Output of a DFT surrogate for real and hypothetical materials.

Task: estimate the ML-r2SCAN result for Sn₃Ti₅Hf (space group P6₃/mcm).
Answer: E_f -0.41 eV/atom

Task: estimate the ML-r2SCAN result for B₃C glass (1.971 g/cm3) (remark: a learned potential made the glass).
Answer: static dielectric constant 13.6

Task: estimate the ML-r2SCAN result for CrZr₂Cs₂PO₈ (space group C2/m).
Answer: electron effective mass 5.0 m₀

Task: estimate the ML-r2SCAN+rVV10 result for In₂BF₅ (space group Cm).
Answer: shear modulus 7.3 GPa

Task: estimate the ML-r2SCAN result for the Y₂Au/c-BN (110) interface.
Answer: interfacial energy per unit area (γ_int) 2.25 J/m²

Q: What does ML-r2SCAN give for IrCu₃Mg₅Y (space group Pmm2)?
A: The E_f is -0.22 eV/atom.

Task: estimate the ML-PBEsol result for Ta₂Sc₃Zr₆Si₄N₉ (space group C2/m).
Answer: shear modulus 126 GPa

Task: estimate the ML-r2SCAN with hybrid band edges result for amorphous Sn0.8Hf0.2Se1.22N0.52 on GaN (remark: a learned potential made the glass; this method failed a lab check).
Answer: conduction-edge offset (barrier for electrons) 0.21 eV